Surrogate-model predictions

We ran ML-estimated HSE on the Ta_Si–Feᵢ complex in beta-Si₃N₄ (remark: shallow levels aren't counted) and found that its (-/0) level's depth below the conduction band minimum is 1.45 eV.

When the Te_O–Gaᵢ complex in beta-Ga₂O₃ is calculated with surrogate HSE (remark: shallow levels aren't counted), the (5+/7+) level's depth below the conduction band minimum is 3.97 eV.